Estimates, from a fitted model

For each compound: ML-estimated total thermal conductivity [W/(m K)]; ML-estimated Debye temperature [K]; ML-estimated polycrystalline shear modulus [GPa]; ML-estimated formation enthalpy [eV per atom]; ML-estimated average volume per atom [Å^3]
TbPIr 7.3 269 65 -1.24 17.93
AuLiCs2Cl6 0.61 147 7.9 -1.51 28.6
Fe2.718Co0.06NiMo0.302P1.92 [Pnma] 2.8 472 91 -0.51 11.59
CeNO4Rh [Pc] 2.5 346 42.1 -1.91 12.46
GeO0.6Te0.4 1.8 214 17.4 -0.77 21.3
BeAl1.92Cr0.08O4 20 1009 150 -3.37 8.32
SnSb2Cd 3.4 197 18.5 -0.05 33.9
Ga3DyB4O12 4.7 587 73 -2.71 9.54
Cd0.99Mg0.01Te [F-43m] 3.9 158 13.8 -0.51 33.3
Gd2I3 0.9 141 12.3 -1.42 36.6
IrBr3F19 1.2 173 6.8 -1.14 15.30
SnCrS3 [R-3] 1.7 267 25.1 -0.70 20.4
Zr6Mg2Sr9Si2O27 2.3 537 82 -3.53 13.25
ScTe2Fe4 4.4 254 33.7 -0.40 16.99
Rh0.31Ir0.69Te1.8 9 225 43.5 -0.36 22.9
Pb0.41Sn0.59S 0.53 205 22.4 -0.53 25.0